All results below come from a machine-learned surrogate that estimates what the named method would give; none is a calculation or measurement. Some random noise has been added.

The value we adopt for the surrogate r2SCAN+rVV10 work of adhesion (energy per area to part the interface into relaxed surfaces, leaving the impurity where the energy is lower) of a layer of Au(111) on a substrate of ZrO2(110) (polar orthorhombic hafnia structure) with hydrogen at 8.7 atoms per nm² sandwiched between them (remark: this method failed a lab check: a work of adhesion's change between two substrates) is 1.0 J/m².
The surrogate HSE06 data give the binding energy (positive if they attract) (between neutral defects) for an oxygen-site vacancy next to barium at the silicon position in zircon-type hafnium silicate as 8.8 eV.
At the surrogate HSE06 level, the complex binding energy (energy released on pairing) for neutral defects for S at the O position next to Ru at the Ti position (S_O–Ru_Ti) in anatase TiO₂ is 1.28 eV.
The surrogate r2SCAN relaxed separation work for the V(110)/ZrO2(110) (polar orthorhombic hafnia structure) junction incorporating magnesium at a coverage of 0.17 ML (remark: not checked against measurements) is 2.05 J/m².
We consider Na on Si's site next to interstitial Pt in α-quartz SiO2 (P3221), for which the surrogate HSE06 pairing energy (neutral pair from neutral constituents, isolated defects minus complex) is about 9.0 eV.
System: the Mo(110)/NbB(111) (CrB structure) interface with sulfur at 9.7 atoms per nm² (remark: not checked against measurements); functional: surrogate r2SCAN; interfacial work of separation: 1.5 J/m².
Note on phosphorus substituting for Si placed at the Gd-on-SiGe(110) interface (remark: an idealized interface): segregation energy per dopant atom with surrogate r2SCAN is about -1.09 eV.
